Predictions of a model fitted to DFT for materials that may not exist (not simulated directly):

ML-r²SCAN+rVV10 run on bilayer CdCl2 (remark: this method failed a lab check) finished: work of separation = 0.181 J m-2
ML-r²SCAN+rVV10 run on bilayer FeOCl (remark: this method failed a lab check) finished: work of separation = 0.222 J m-2
ML-r²SCAN+rVV10 run on bilayer SrI₂ (remark: this method failed a lab check) finished: work of separation = 0.180 J m-2
ML-r²SCAN+rVV10 run on Bi₂Se₃ homobilayer (parent space group 2) (remark: this method failed a lab check) finished: work of separation = 0.287 J m-2
ML-r²SCAN+rVV10 run on bilayer Ti₂PSe₂ (remark: this method failed a lab check) finished: work of separation = 0.374 J m-2
ML-r²SCAN+rVV10 run on bilayer PbCl₂ (remark: this method failed a lab check) finished: work of separation = 0.254 J m-2
ML-r²SCAN+rVV10 run on bilayer ZnAs₂O₄ (remark: this method failed a lab check) finished: work of separation = 0.353 J m-2
ML-r²SCAN+rVV10 run on bilayer SiP2S6 (remark: this method failed a lab check) finished: work of separation = 0.259 J m-2